Approximate values from a learned model for materials that may not exist (not simulated directly).

| compound | space group | system | method | defect formation energy [eV] |
|---|---|---|---|---|
| CeC2 | I4/mmm | neutral v_C, C-rich conditions | ML-r²SCAN | 1.30 |
| Cu4Ti7S16 | R3m | neutral v_S, S-rich conditions | ML-r²SCAN | 1.82 |
| Sr7CaS24 | P2_1/c | neutral v_S, S-rich conditions | ML-HSE06+D3 | 0.28 |
| InTiAs2 | R-3m | neutral As vacancy, As-rich | ML-r²SCAN | 1.53 |